Neural-network predictions (not calculations)

Calculations on Ca2CuIn (I4/mmm) with ML-r2SCAN, quasi-harmonic to first order yield a mean linear thermal expansion coefficient at 300 K from r2SCAN of 21.4 10⁻⁶/K.

With ML-r2SCAN, quasi-harmonic to first order, we obtain for cubic Co2 Ni1 Si1 (Fm-3m, no. 225) a mean linear thermal expansion coefficient at 300 K from r2SCAN of 10.6 10⁻⁶/K.

Calculations on cubic Cl7 Cs2 Rb1 Tc1 (F-43m, no. 216) with ML-r2SCAN+rVV10, quasi-harmonic to first order yield a mean linear thermal expansion coefficient at 300 K from r2SCAN of 30.5 10⁻⁶/K.

With ML-r²SCAN, we obtain for trigonal Cd4 O9 Ta2 (P-3c1, no. 165) a direction-averaged coefficient of linear thermal expansion (CLTE) at 300 K of 7.5 10⁻⁶/K.

Calculations on Mg5NiPt4 (P4/mmm) with ML-r2SCAN, quasi-harmonic to first order yield a mean linear thermal expansion coefficient at 300 K from r2SCAN of 13.1 10⁻⁶/K.

Calculations on GeRh2P4 (Fddd) with ML-r²SCAN yield a direction-averaged coefficient of linear thermal expansion (CLTE) at 300 K of 7.4 10⁻⁶/K.

Calculations on tetragonal Al1 Br4 Mg1 N1 Np1 O2 (P4_2mc, no. 105) with ML-r²SCAN yield a direction-averaged coefficient of linear thermal expansion (CLTE) at 300 K of 15.9 10⁻⁶/K.

With ML-r2SCAN, quasi-harmonic to first order, we obtain for hexagonal Co2 In9 La1 (P6/mmm, no. 191) a mean linear thermal expansion coefficient at 300 K from r2SCAN of 15.1 10⁻⁶/K.

Calculations on Ag2Al2Se3Te (C2) with ML-r²SCAN yield a direction-averaged coefficient of linear thermal expansion (CLTE) at 300 K of 6.7 10⁻⁶/K.

Calculations on cubic N8 Si1 Ti7 (Fm-3m, no. 225) with ML-r²SCAN yield a direction-averaged coefficient of linear thermal expansion (CLTE) at 300 K of 8.4 10⁻⁶/K.

Calculations on trigonal Ge3 N4 (P31c, no. 159) with ML-r²SCAN yield a direction-averaged coefficient of linear thermal expansion (CLTE) at 300 K of 1.8 10⁻⁶/K.

Calculations on Ca2BaGa10 (I4/mmm) with ML-r2SCAN+rVV10, quasi-harmonic to first order yield a mean linear thermal expansion coefficient at 300 K from r2SCAN of 17.1 10⁻⁶/K.